Surrogate-model predictions

Within ML-predicted r2SCAN+rVV10, the rhombohedral RbTbSe2(0001)/PbFCl-type BaHCl(001) interface is found to have a W_sep of 0.15 J m-2.
Within ML-predicted r2SCAN+rVV10, the tetragonal VNi3(112)/hexagonal Cd(10-10) interface is found to have a W_sep of 2.77 J m-2.